Estimates, from a fitted model

Columns: ML-estimated v_T [km/s]; ML-estimated thermal conductivity λ [W/(m K)]; ML-estimated atomic volume [Å³ per atom]; ML-estimated enthalpy of formation from the elements [eV/atom]
Zr$_{0.9}$Ti$_{0.1}$ | 2.37 14.3 23 -0.07
Cd2 Sr5 | 1.55 15.6 43 -0.18
Cr1 Ge1 S3 | 2.55 3.58 19.5 -0.69
C2 P1 Ti3 (No. 194) | 5.6 24.4 11.8 -1.1
LuNi$_{0.9}$Co$_{0.1}$Sb | 2.58 2.99 20 -0.9
Zn$_{2.99}$Y$_{0.01}$Sb$_2$ | 1.78 1.88 24 -0.12
Ba2 Cl10 Eu1 In1 | 1.77 0.74 28 -2.4
Ag3 Dy2 Ga3 Te10 Tl2 | 1.54 0.463 29 -0.63